Task: estimate the ML-HSE result for the N_O defect in ordered inverse spinel Zn2SnO4 in P4122 (remark: further charges may be stable).
Answer: transition level above valence band (+1/0) 0.77 eV

Q: What does ML-r2SCAN with HSE06 band edges give for the Cu_Mg defect in kieserite (MgSO4·H2O) (remark: further charges may be stable)?
A: The transition level above valence band (+1/0) is 0.77 eV.

Q: What does ML-HSE give for the v_Se defect in monoclinic Sr2SnSe4 in P21/c (remark: further charges may be stable)?
A: The transition level above valence band (+1/0) is 0.59 eV.

Q: What does ML-HSE give for the Br_S defect in triclinic MoWSe2S2 in P1 (remark: further charges may be stable)?
A: The transition level above valence band (+1/0) is 1.07 eV.

Task: estimate the ML-PBE0 result for the Al_B defect in cubic BN in F-43m (remark: further charges may be stable).
Answer: transition level above valence band (+1/0) 0.04 eV

Q: What does ML-HSE give for Ga on Zn's site in MgZn4S5 in P3m1 (remark: further charges may be stable)?
A: The transition level above valence band (+1/0) is 3.29 eV.

Q: What does ML-r2SCAN with HSE06 band edges give for the Co_Nb defect in monoclinic LuNbO4 in P2/c (remark: further charges may be stable)?
A: The transition level above valence band (+1/0) is 0.99 eV.

Task: estimate the ML-HSE result for S on Cd's site in RaCdSiS4 in Ama2 (remark: further charges may be stable).
Answer: transition level above valence band (+1/0) 0.82 eV